Task: estimate the ML model of the study of adsorption in HSE06+D4 (starting from r²SCAN's structures) result for the (1 0 0) TiPdPb surface (space group P-4).
Answer: adsorption energy of O by HSE06+D4 -2.0 eV

Q: What does an ML model of the study of adsorption in HSE06 (starting from r²SCAN's structures) give for the (110) surface of ScZn (space group Pm-3m)?
A: The adsorption energy of H by HSE06 is -1.0 eV.

Task: estimate the ML-RPBE result for the (2 0 1) ErPdGa surface (space group Pnma).
Answer: adsorption energy of N by RPBE -0.8 eV

Task: estimate the ML model of the study of adsorption in HSE06 (starting from r²SCAN's structures) result for the (0001) Ca3BiCrO6 surface (space group R3m).
Answer: adsorption energy of H by HSE06 -0.5 eV

Q: What does ML-BEEF-vdW, on RPBE's structures give for the (112) surface of Sr2PdHf (space group P4/mmm)?
A: The adsorption energy of H by BEEF-vdW is -0.7 eV.

Task: estimate the ML model of the study of adsorption in HSE06 (starting from r²SCAN+rVV10's structures) result for the (1 1 1) V3In surface (space group Pm-3m).
Answer: adsorption energy of CO by HSE06 -2.7 eV

Task: estimate the ML-RPBE result for the (2 0 1) Ba2MgCu2 surface (space group P4/mbm).
Answer: adsorption energy of H by RPBE -0.4 eV

Task: estimate the ML-RPBE result for the (1 1 0) cubic sodium tetrathioantimonate surface.
Answer: adsorption energy of H by RPBE 0.6 eV

Q: What does ML-RPBE give for the (1 2 2) NiRuZnGe surface (space group Pmmm)?
A: The adsorption energy of H by RPBE is -0.5 eV.

Q: What does ML-DFT (r2SCAN) give for the (01-12) Ti9Mn4Nb8Zn2Ga surface (space group P3m1)?
A: The adsorption energy of H by r2SCAN is -1.2 eV.

Q: What does an ML model of the study of adsorption in HSE06+D4 (starting from r²SCAN's structures) give for the (1 1 0) Fe4Sc surface (space group I4/mmm)?
A: The adsorption energy of H by HSE06+D4 is -1.0 eV.

Task: estimate the ML model of the study of adsorption in HSE06 (starting from r²SCAN's structures) result for the (1 1 0) trivanadium silicide surface (space group P4_2/n).
Answer: adsorption energy of N by HSE06 -1.9 eV

Task: estimate the ML model of the study of adsorption in HSE06 (starting from r²SCAN+rVV10's structures) result for the (0 0 1) Nb3GaSi5 surface (space group Pmma).
Answer: adsorption energy of H by HSE06 -0.2 eV

Q: What does an ML model of the study of adsorption in HSE06 (starting from r²SCAN+rVV10's structures) give for the (10-14) K3Ag3HgCl8 surface (space group R-3m)?
A: The adsorption energy of CO by HSE06 is -0.2 eV.

Q: What does ML-DFT (r2SCAN) give for the (0 0 1) TaMoSb surface (space group P4/nmm)?
A: The adsorption energy of OH by r2SCAN is 0.9 eV.

Q: What does ML-DFT (r2SCAN) give for the (1 0 1) BaNiO2 surface (space group I-42d)?
A: The adsorption energy of H by r2SCAN is -0.7 eV.

Task: estimate the ML model of the study of adsorption in HSE06+D4 (starting from r²SCAN's structures) result for the (0001) SrCa2P2 surface (space group P-3m1).
Answer: adsorption energy of CO by HSE06+D4 -0.7 eV

Q: What does ML-RPBE give for the (0 1 0) Co10Ni2Pd4N3 surface (space group C2/m)?
A: The adsorption energy of H by RPBE is -0.4 eV.

Task: estimate the ML-RPBE result for the (1 5 1) La3YBi7Pt6 surface (space group Cmcm).
Answer: adsorption energy of H by RPBE -0.1 eV

Q: What does an ML model of the study of adsorption in HSE06 (starting from r²SCAN+rVV10's structures) give for the (0 1 0) HgIn2O4 surface (space group P2_1/m)?
A: The adsorption energy of S by HSE06 is 1.1 eV.

Task: estimate the ML model of the study of adsorption in HSE06 (starting from r²SCAN's structures) result for the (110) surface of Se5Te4 (space group I4/m).
Answer: adsorption energy of F by HSE06 0.7 eV

Q: What does ML-RPBE give for the (100) surface of ScFe4Al8 (space group I4/mmm)?
A: The adsorption energy of N by RPBE is -1.3 eV.

Task: estimate the ML model of the study of adsorption in HSE06+D4 (starting from r²SCAN's structures) result for the (001) surface of Zr2NbBi (space group P42/mmc).
Answer: adsorption energy of S by HSE06+D4 -3.9 eV

Q: What does an ML model of the study of adsorption in HSE06+D4 (starting from r²SCAN's structures) give for the (1 1 0) Al2GeS surface (space group I-42d)?
A: The adsorption energy of CO by HSE06+D4 is -0.6 eV.

Task: estimate the ML-RPBE result for the (0 0 1) AlPt4 surface (space group C2/m).
Answer: adsorption energy of H by RPBE -0.3 eV

Q: What does ML-RPBE give for the (1 1 2) YBiTe surface (space group I4/mmm)?
A: The adsorption energy of CO by RPBE is -0.5 eV.

Q: What does ML-DFT (r2SCAN) give for the (10-10) surface of CaSn2P2 (space group P63/mmc)?
A: The adsorption energy of H by r2SCAN is 0.0 eV.

Q: What does ML-DFT (r2SCAN) give for the (1 1 0) FePd5Pt2 surface (space group Pbam)?
A: The adsorption energy of H by r2SCAN is -0.6 eV.

Q: What does ML-RPBE give for the (1 0 3) YTi2P2 surface (space group I4/mmm)?
A: The adsorption energy of H by RPBE is -0.7 eV.

Task: estimate the ML-DFT (r2SCAN) result for the (1 1 2) Pt5Ge2 surface (space group Ibam).
Answer: adsorption energy of OH by r2SCAN 0.1 eV

Q: What does ML-DFT (r2SCAN) give for the (0001) surface of ZrNb2C3 (space group P-3m1)?
A: The adsorption energy of O by r2SCAN is -2.0 eV.

Q: What does ML-RPBE give for the (1 0 3) YCu2Ge2 surface (space group I4/mmm)?
A: The adsorption energy of N by RPBE is 0.3 eV.